Estimates, from a fitted model

For each compound: ML-estimated v_T [km s⁻¹]; ML-estimated atomic volume [Å³]; ML-estimated bulk modulus [GPa]
Al0.9Mg0.027Pt0.003Zn0.07 = 3.41 17.01 75
MgTbAgTe3 = 1.77 29.0 39.6
LuN0.94Co0.06As = 2.53 16.77 107
Co5Bi3 = 1.84 16.39 105
Ca(AgO)2 = 2.07 15.08 90
VNbTe5 = 1.70 26.2 36.2
HoTe4S2I7 = 1.23 38.5 14.7
Pd2TiZnSb2 = 2.22 19.41 100
MnLiSe4 = 1.95 22.4 36.2
scandium iodide = 1.46 38.3 13.9
YSbAu (F-43m) = 2.07 23.8 82
YAsSe4 (I41/amd) = 1.94 26.3 44.5
Mg6Ti3Bi4Ir4O26 = 2.83 11.72 141
AuY3F12 = 2.40 13.68 64
beryllium ferrite (Pnma) = 4.42 9.52 195
Ba2CaSb2 = 1.89 40.1 28.5
Na2Zn6Si3Re2O20 = 2.70 12.40 84
Cd4Mg4Ba2CsAs7 = 2.27 26.7 41.7
Ag2Te0.97S0.03 = 1.25 22.8 60
Mg3Nd2Cs6Br18 = 1.44 35.1 17.4
Zn3Cs2GeAs4 = 2.04 26.4 34.4
scandium arsenate = 4.04 11.30 175
Be2Si0.9Ge0.1O4 = 5.6 8.88 198
TiB1.22Sn0.75 = 4.00 13.23 148